Output of a DFT surrogate for possibly hypothetical materials (not first-principles results).

Within ML-HSE, LuNaTe2 (P-3m1) is found to have an estimated minimum vertical gap between the valence and conduction bands of 3.0 eV.
triclinic Tl2WTe2O8 (P-1, triclinic) was studied in ML-r²SCAN, where its estimated minimum vertical gap between the valence and conduction bands equals 3.1 eV.
rhombohedral Ga7Te10 (R32, rhombohedral) was studied in ML-r²SCAN, where its estimated minimum vertical gap between the valence and conduction bands equals 1.4 eV.
Within ML-HSE, rhombohedral Ba3Ga2Se4S2 (R-3m, rhombohedral) is found to have an estimated minimum vertical gap between the valence and conduction bands of 2.0 eV.
Within ML-r²SCAN, rhombohedral Sr3SiO5 (R3m, rhombohedral) is found to have an estimated minimum vertical gap between the valence and conduction bands of 3.6 eV.
Within ML-HSE06+D3, K2Ag2PoS (Pmma) is found to have an estimated minimum vertical gap between the valence and conduction bands of 1.3 eV.
Within ML-r2SCAN+rVV10, monoclinic CsUOBr4 (C2/m, monoclinic) is found to have an estimated minimum vertical gap between the valence and conduction bands of 1.4 eV.
monoclinic BiCd4O(NdO3)3 (Cm, monoclinic) was studied in ML-GW (G0W0@r2SCAN) (remark: 4f levels left out), where its estimated minimum vertical gap between the valence and conduction bands equals 3.3 eV.
Within ML-r2SCANh, GaHf2SbO8 (P2/c) is found to have an estimated minimum vertical gap between the valence and conduction bands of 4.8 eV.
Within ML-r2SCANh, orthorhombic SrNb2O6 (Amm2, orthorhombic) is found to have an estimated minimum vertical gap between the valence and conduction bands of 3.7 eV.
hexagonal Co3(AsO3)F3 (P6_3/m, hexagonal) was studied in ML-r2SCAN+U, where its estimated minimum vertical gap between the valence and conduction bands equals 2.7 eV.
hexagonal Na3Mn3S4O2 (P-6m2, hexagonal) was studied in ML-HSE, where its estimated minimum vertical gap between the valence and conduction bands equals 1.4 eV.
Within ML-HSE, monoclinic CdMnSiO5 (C2/c, monoclinic) is found to have an estimated minimum vertical gap between the valence and conduction bands of 3.1 eV.
Within ML-HSE, monoclinic CaLaS2Br (C2/m, monoclinic) is found to have an estimated minimum vertical gap between the valence and conduction bands of 3.7 eV.
KAg3HfS4 (P-43m) was studied in ML-r2SCAN+rVV10, where its estimated minimum vertical gap between the valence and conduction bands equals 2.2 eV.
orthorhombic Mg8ZnSb6 (Fmmm, orthorhombic) was studied in ML-HSE, where its estimated minimum vertical gap between the valence and conduction bands equals 0.8 eV.